Estimated by a model fitted to DFT

* wurtzite zinc(II) oxide (P63mc), lithium substituting for zinc neighboring the fluorine interstitial: ML-estimated HSE (remark: shallow levels aren't counted) (−/2−) thermodynamic transition level above the valence band edge 1.53 eV
* rutile (titania), lithium substituting for titanium neighboring scandium substituting for titanium: ML-estimated HSE (remark: shallow levels aren't counted) (−/2−) thermodynamic transition level above the valence band edge 0.62 eV
* zinc-blende ZnSe (F-43m), nitrogen substituting for selenium neighboring the oxygen interstitial: ML-estimated HSE (remark: shallow levels aren't counted) (+/0) thermodynamic transition level above the valence band edge 0.02 eV
* InGaZnO4 (P2/m), N on O's site next to P on In's site, an ordered alloy: estimated HSE (remark: shallow levels aren't counted) (2+/+) thermodynamic transition level above the valence band edge 0.92 eV
* diamond-cubic Ge (Fd-3m), Cr on Ge's site next to interstitial Cl: ML-predicted HSE (remark: shallow levels aren't counted) (+/0) thermodynamic transition level above the valence band edge 0.69 eV
* c-silicon, substitutional boron impurity neighboring the vanadium interstitial: ML-estimated HSE (remark: shallow levels aren't counted) (+/0) thermodynamic transition level above the valence band edge 0.83 eV
* β-silicon carbide, boron substituting for carbon neighboring tantalum substituting for silicon: estimated HSE (remark: shallow levels aren't counted) (+/0) thermodynamic transition level above the valence band edge 0.24 eV
* α-quartz SiO2 (P3221), B on Si's site next to a vacancy of Si: ML-estimated HSE (remark: shallow levels aren't counted) (+/0) thermodynamic transition level above the valence band edge 0.7 eV